Neither calculated nor measured, every value below is a machine-learned model's estimate of what the named method would find. Some random noise has been added.

The predicted relaxed work of separation (impurity left on the energetically preferred surface) for Pt(111) on IrO2(110) (rutile structure) with Al at 0.92 monolayer coverage where the two meet (remark: this method has passed no lab check, and failed one on pairs that react), using ML-estimated r2SCAN+rVV10, is about 3.9 J/m2.
This section concerns S substituting for O adjacent to As on the Sn sublattice in SnO (P4/nmm), whose binding energy (energy released when two neutral defects form a neutral pair) in ML-estimated HSE06 is 0.8 eV.
ML-estimated HSE06 predicts the pairing energy (isolated neutral defects minus neutral pair, positive if bound) for a complex of the Ag_i defect and S at an interstitial site at nearest-neighbour separation in SiGe, ordered as zinc blende (the real alloy is random) to be 0.94 eV.
[ML-estimated HSE06] The neutral-state binding energy for substitutional Nb on the Ge site and the Hf interstitial side by side in SiGe, ordered as zinc blende (the real alloy is random) is 1.86 eV.
In this work, the capture energy (drop in energy on adding one neutral interstitial to the neutral cluster) for a single Pt interstitial added to a complex of one vacancy and four Sb on adjoining lattice sites in germanium at the ML-estimated HSE06 level is 1.8 eV.
At the ML-estimated HSE06 level, the neutral-state binding energy for Si on the S sublattice directly beside substitutional Sn on the Mo site in monolayer MoS2 is 0.6 eV.
ML-estimated HSE06 predicts the neutral-pair binding energy (positive when the pair is more stable than its separate neutral parts) for a single Bi atom replacing Si immediately neighbouring one Mo atom in an interstitial position in Si (Fd-3m) to be 0.3 eV.
In this work, the stepwise interstitial binding energy for a vacant site bordered by four B in substitutional positions in Ge (Fd-3m) with W at an interstitial site attached (remark: all defects neutral) at the ML-estimated HSE06 level is 4.7 eV.
In the ML-estimated r2SCAN description of the PdGa/Si(110) interface with one Ga atom in place of a host Si atom (remark: an idealized interface), the segregation energy per dopant atom is about -1.3 eV.
Applied to the nearest-neighbour pair of an extra C atom between lattice sites and interstitial Ru in silicon, ML-estimated HSE06 gives the pair stabilization energy (energy saved by combining two neutral defects into a neutral complex) as about 1.2 eV.
Next is the Co interstitial at the interface of ZrGe on Si(001) (remark: an idealized interface), where ML-estimated r2SCAN puts the interface segregation energy at -2.7 eV.
For the Zn_i defect and a single Hf interstitial side by side in germanium, the ML-estimated HSE06 defect binding energy (pair and separate parts all uncharged, positive means bound) is 1.26 eV.
For the binding energy (separated minus paired, all defects neutral) of an extra Al atom between lattice sites as a nearest neighbour of a substitutional Bi atom in Ge, ML-estimated HSE06 yields about 0.1 eV.
In ML-estimated HSE06, the binding energy (energy released when two neutral defects form a neutral pair) associated with SiGe, ordered as zinc blende (the real alloy is random) with one Nb atom in place of a host Si atom sitting right next to the Mg_Si substitutional defect is 0.9 eV.
Evaluating the binding energy (neutral pair relative to its separate neutral parts, positive if bound) for a defect pair in GaN with a single vanadium interstitial next to a single Al atom replacing Ga with ML-estimated HSE06 gives 0.87 eV.
Evaluating the stepwise interstitial binding energy for the Mg4V cluster in silicon with the Cl interstitial attached (remark: all defects neutral) with ML-estimated HSE06 gives 5.66 eV.
Applied to interstitial Nb placed at the TaMoN-on-Ge(001) interface (remark: an idealized interface), ML-estimated r2SCAN gives the minimum segregation energy (interface minus semiconductor interior, at the most favourable site) as about -3.6 eV.
